Approximate values: calculated results with some random noise added.

Modelling a Si-for-La substitution adjacent to an Al-for-La substitution in A-lanthanum oxide with approximate HSE06, one finds that the binding energy E_b (> 0 is attractive) for neutral pair from neutral constituents is about -0.68 eV.
The approximate HSE06 value of the binding energy E_b (> 0 is attractive) for neutral pair from neutral constituents for a N-for-O substitution adjacent to a Mg-for-Ti substitution in anatase titanium dioxide (I41/amd, no. 141) is 2.84 eV.
Within the approximate r2SCAN approximation, the migration barrier along [1 -1 0] for the N–vacancy pair moving on the O sublattice in hafnium oxide (P21/c, no. 14, monoclinic, singly positive) takes the value about 2.04 eV.
The approximate dielectric-dependent hybrid with spin–orbit coupling prediction for the CBM of β-Al0.75In0.25GaO3 relative to β-Al1.5In0.25Ga0.25O3 of a β-Al1.5In0.25Ga0.25O3/β-In0.25Al0.75GaO3 heterostructure, coherently strained to (010)-oriented β-Al0.75In0.25GaO3 is about -0.81 eV.
Approximate HSE06 with spin–orbit coupling puts the Φ_Bn shift for B substituting for Ge in the film of an amorphous Ti0.33(Si,Ge)0.67 contact on Si0.5Ge0.5 (site 1, 1 Ti and 4 Ge neighbors, sample 2) at about 0.13 eV.
System: the W–vacancy pair moving on the Ru sublattice in ruthenium (P63/mmc, no. 194, hcp); functional: approximate r2SCAN; vacancy formation energy (VFE): 3.2 eV.
Approximate HSE06 predicts the metastable (0/-) CTL below the CBM for the O vacancy adjacent to a N-for-O substitution in rutile germanium dioxide to be 1.13 eV.
In the approximate HSE06 description of interstitial O next to interstitial O in 4H-SiC (P63mc), the (0/2-) CTL above the VBM is 2.50 eV.
For a Na-for-Zn substitution adjacent to an Al-for-Zn substitution in zinc blende ZnS (F-43m, no. 216), the approximate HSE06 binding energy E_b (> 0 is attractive) for Al_Zn⁺ + Na_Zn⁻ ⇌ (Al_Zn–Na_Zn)⁰ is 0.56 eV.
At the approximate HSE06 level, the metastable (+/0) CTL above the VBM for an oxygen–germanium divacancy in rutile germanium dioxide (P42/mnm, no. 136) (remark: the host may rearrange around v_Ge–v_O(+1); v_Ge–v_O can rearrange into a lower defect) is about 1.2 eV.
As for Al0.9375Ga0.0625As0.4375Sb0.5625/In0.5625Al0.4375As on InP(001), the CBM of In0.5625Al0.4375As relative to Al0.9375Ga0.0625As0.4375Sb0.5625 with approximate HSE06 with spin–orbit coupling comes out at about -0.60 eV.
The approximate r2SCAN with HSE06 band edges functional places the n-type barrier height for AlGaN2(0001) contacted by Nb4N5 (remark: this method failed its lab check) at 1.07 eV.
For substitutional Sn on Ge or Si sites at the Si0.75Ge0.25/Si(001) interface (sheet concentration of 1.69×10¹⁴ atoms/cm²) (remark: the alloy is an ordered stand-in), approximate HSE06 gives the bulk-to-interface segregation energy ΔE_seg (Si0.75Ge0.25 bulk reference) as about 0.02 eV.
Property: (-/2-) CTL above the VBM; system: a Ca-for-Al substitution adjacent to a Ca-for-Al substitution in alpha-alumina (R-3c, no. 167); approximate PBE0 value: 2.0 eV.
The predicted metastable (0/-) CTL above the VBM for the C self-interstitial adjacent to a substitutional Si dopant in diamond (carbon), using approximate r2SCAN, is 3.3 eV.
